- glassy B$_{27.8}$P$_{6.7}$Na$_{4.7}$O$_{60.8}$: ML-r2SCAN+rVV10 (remark: a learned potential made the glass) ΔE$_{f}$ -2.48 eV per atom
- Ta(110)/single-layer ZrS$_{2}$ contact: ML-r2SCAN+rVV10 work of adhesion W$_{adh}$ for rigid separation 3.12 J/m2